Surrogate-model predictions

Compound	Method	Ideal work of separation [J m-2]
cubic LaPt₂ (110)/bcc Ta (100)	ML-estimated r2SCAN+rVV10	3.91
tetragonal YSi₂ (101)/cubic Ir (100)	ML-estimated r2SCAN+rVV10	4.88